To the reader: each result here is what a machine-learned model estimates the named functional would give, not a calculation or measurement. Some random noise has been added.

Entry for a pair of adjacent defects in monolayer MoS2 comprising Ca substituting for Mo and an adsorbed Ru atom (remark: all defects neutral): estimated HSE06 binding energy = 2.3 eV.
In the case of crystalline InGaZnO4, with Ga and Zn ordered in rows containing S on the O sublattice and a single Zr atom replacing In as nearest neighbours, the pair binding strength (energy by which the neutral pair lies below its separate neutral constituents) from estimated HSE06 is -0.1 eV.
Estimated HSE06 binding energy (drop in energy from two distant neutral defects to one neutral pair) for the nearest-neighbour pair of substitutional Pt on the Si site and a single Cd atom replacing Si in SiO2 (P3221): 2.53 eV.
This section concerns Ti at a site normally held by Si as a nearest neighbour of an extra Ni atom between lattice sites in 4H-SiC, whose binding energy (drop in energy from two distant neutral defects to one neutral pair) in estimated HSE06 is about 1.31 eV.
Method: estimated HSE06; property: pairing energy (isolated neutral defects minus neutral pair, positive if bound); structure: Se on the O sublattice and one Li atom in an interstitial position on neighbouring sites in polar orthorhombic HfO2; value: 0.3 eV.
For the binding energy (separated minus paired, all defects neutral) for an extra B atom on the monolayer and an extra C atom on the monolayer side by side in monolayer MoSe2, the estimated HSE06 value is -0.1 eV.
We consider interstitial Li and Mn substituting for Sn side by side in SnO2, for which the estimated HSE06 defect binding energy (pair and separate parts all uncharged, positive means bound) is about 2.71 eV.
For interstitial vanadium immediately neighbouring the Zn-on-Mg substitution in MgO, the binding energy (drop in energy from two distant neutral defects to one neutral pair) at the estimated HSE06 level of theory is about 2.7 eV.
For Ni at an interstitial site directly beside B on the Al sublattice in zinc-blende AlAs (remark: all defects neutral), the estimated HSE06 defect-pair binding energy is 0.4 eV.
Within the estimated HSE06 approximation, the binding energy (energy released when two neutral defects form a neutral pair) for the Al_i defect and B at a site normally held by Ga side by side in InGaZnO4 takes the value about 1.89 eV.
The estimated HSE06 value of the defect-defect binding energy for rock-salt MgO with F at a site normally held by O sitting right next to Bi substituting for O (remark: all defects neutral) is about 4.7 eV.
